## Pt-Pd compound Pt8Pd in I4/mmm
ML-r²SCAN results
remark: probably metallic, and in good metals electrons carry most of the heat
minimum lattice contribution to the thermal conductivity: 0.699 W/m·K

## HfUS6 in Pm
ML-r2SCAN+rVV10 results
minimum lattice contribution to the thermal conductivity: 0.537 W/m·K

## Ba-Mg-Ag compound Ba12MgAg6 in Im-3
ML-r²SCAN results
remark: probably metallic, and in good metals electrons carry most of the heat
minimum lattice contribution to the thermal conductivity: 0.212 W/m·K

## GaAsSe3 in C2/m
ML-r2SCAN+rVV10 results
minimum lattice contribution to the thermal conductivity: 0.369 W/m·K

## Ca3Mg2C (calcium magnesium carbide) in Cmmm
ML-r²SCAN results
remark: probably metallic, and in good metals electrons carry most of the heat
minimum lattice contribution to the thermal conductivity: 0.732 W/m·K

## Fe-Pd-Be compound FePd2Be15 in Pnma
ML-r²SCAN results
remark: probably metallic, and in good metals electrons carry most of the heat
minimum lattice contribution to the thermal conductivity: 2.52 W/m·K

## SrBaZnAsP in Cmc21
ML-r²SCAN results
minimum lattice contribution to the thermal conductivity: 0.526 W/m·K

## Y-Au-Ga compound Y2AuGa8 in P4/mmm
ML-r²SCAN results
remark: probably metallic, and in good metals electrons carry most of the heat
minimum lattice contribution to the thermal conductivity: 0.643 W/m·K

## Sr2AgGePt in Amm2
ML-r²SCAN results
remark: probably metallic, and in good metals electrons carry most of the heat
minimum lattice contribution to the thermal conductivity: 0.439 W/m·K

## Re3As4 (rhenium arsenide) in P-6
ML-r²SCAN results
remark: probably metallic, and in good metals electrons carry most of the heat
minimum lattice contribution to the thermal conductivity: 0.94 W/m·K

## ScMgSi (scandium magnesium silicide) in I4/mmm
ML-r²SCAN results
remark: probably metallic, and in good metals electrons carry most of the heat
minimum lattice contribution to the thermal conductivity: 1.26 W/m·K

## C13H13MgKN2O3S in P-1
ML-r2SCAN+rVV10 results
minimum lattice contribution to the thermal conductivity: 0.89 W/m·K